Predictions of a model fitted to DFT for possibly hypothetical materials (not calculations):

ML-r²SCAN run on Bi-doped Ag at 650 K finished: segregation free energy at grain boundaries (ΔF_seg) = -0.32 eV
ML-r²SCAN run on Sn dissolved in Co (hcp) at 600 K finished: segregation free energy at grain boundaries (ΔF_seg) = -0.56 eV
ML-r²SCAN run on S-doped Rh at 600 K finished: segregation free energy at grain boundaries (ΔF_seg) = -1.57 eV
ML-r²SCAN run on B-doped Co at 800 K finished: segregation free energy at grain boundaries (ΔF_seg) = -1.43 eV
ML-r²SCAN run on Tl-doped Cu at 700 K finished: segregation free energy at grain boundaries (ΔF_seg) = -0.73 eV
ML-r²SCAN run on V-doped Pd at 550 K finished: segregation free energy at grain boundaries (ΔF_seg) = -0.09 eV
ML-r²SCAN run on La-doped Ru at 550 K finished: segregation free energy at grain boundaries (ΔF_seg) = -1.62 eV
ML-r²SCAN run on Br-doped Ru at 400 K finished: segregation free energy at grain boundaries (ΔF_seg) = -1.63 eV
ML-r²SCAN run on Mg-doped Cu at 600 K finished: segregation free energy at grain boundaries (ΔF_seg) = -0.46 eV
ML-r²SCAN run on B-doped Au at 550 K finished: segregation free energy at grain boundaries (ΔF_seg) = -0.25 eV
ML-r²SCAN run on Tl-doped Rh at 750 K finished: segregation free energy at grain boundaries (ΔF_seg) = -0.79 eV
ML-r²SCAN run on Tc-doped Ni at 650 K finished: segregation free energy at grain boundaries (ΔF_seg) = -0.22 eV
ML-r²SCAN run on Ge-doped Pd at 700 K finished: segregation free energy at grain boundaries (ΔF_seg) = -0.59 eV
ML-r²SCAN run on Hg in Ir at 750 K finished: segregation free energy at grain boundaries (ΔF_seg) = -0.97 eV
ML-r²SCAN run on In-doped Al at 650 K finished: segregation free energy at grain boundaries (ΔF_seg) = -0.50 eV
ML-r²SCAN run on Mn-doped Ni at 450 K finished: segregation free energy at grain boundaries (ΔF_seg) = -0.22 eV
ML-r²SCAN run on B in Pd at 550 K finished: segregation free energy at grain boundaries (ΔF_seg) = -0.35 eV
ML-r²SCAN run on Au in Ti at 900 K finished: segregation free energy at grain boundaries (ΔF_seg) = -0.33 eV
ML-r²SCAN run on B in Ti at 700 K finished: segregation free energy at grain boundaries (ΔF_seg) = -0.36 eV
ML-r²SCAN run on Mn in Ir at 550 K finished: segregation free energy at grain boundaries (ΔF_seg) = -0.16 eV
ML-r²SCAN run on Rh-doped Cu at 550 K finished: segregation free energy at grain boundaries (ΔF_seg) = -0.13 eV
ML-r²SCAN run on Zr-doped Mo at 900 K finished: segregation free energy at grain boundaries (ΔF_seg) = -0.58 eV
ML-r²SCAN run on I-doped Cu at 400 K finished: segregation free energy at grain boundaries (ΔF_seg) = -1.32 eV
ML-r²SCAN run on Sn-doped Ta at 650 K finished: segregation free energy at grain boundaries (ΔF_seg) = -0.44 eV